These calculated values have been blurred a little, so none is exact.

Result for a Se-on-S substitution complexed with the Mo vacancy in 2H-MoS2 (P6_3/mmc, hexagonal), approximate DFT (r2SCAN) level, E(d = 4.61 Å) − E(nearest pair) for q = 0 (lowest found): about 0.27 eV.
Note on Hf on In's site next to a vacancy of O in bixbyite In2O3 (Ia-3): E(d = 4.31 Å) − E(nearest pair) for q = +3 (lowest found) with approximate DFT (r2SCAN) is -0.64 eV.
The predicted E(d = 3.75 Å) − E(nearest pair) for q = +1 (lowest found) for Y on Zr's site next to a vacancy of O in monoclinic ZrO2 (P21/c), using approximate DFT (r2SCAN), is about 0.30 eV.
Approximate DFT (r2SCAN) E(d = 4.9 Å) − E(nearest pair) for q = +2 (lowest found) for an O-on-P substitution complexed with a Si-on-In substitution in InP: 0.26 eV.
Approximate DFT (r2SCAN) puts the E(d = 4.52 Å) − E(nearest pair) for q = 0 (lowest found) for C at a substitutional site complexed with Ge at a substitutional site in Si at about -0.41 eV.
